Formula & Space group & Theory & Remark & Result \\
\hline
amorphous Si61Ge31P8 oxide & - & ML-r²SCAN with HSE06's shift & a learned potential made the glass; this method failed a lab check & refractive index at a wavelength of 633 nm 1.515 \\
Au4IrMo3Ti5Y4 & I4/mmm & ML-r2SCAN meta-GGA & - & C13 92 GPa \\